Rough figures, taken from calculations and perturbed at random

approximate hybrid DFT (HSE06) predicts that the complex formed by a N-for-O substitution and a Si-for-Zr substitution in monoclinic ZrO₂ (P2₁/c) has a transition level above valence band (+3/+2) of 2.15 eV.
approximate hybrid DFT (HSE06) predicts that C on O's site next to C on O's site in monoclinic HfO2 (P21/c) (remark: a level of C_O–C_O may be missing) has a binding energy (positive if they attract) (between neutral defects) of 4.95 eV.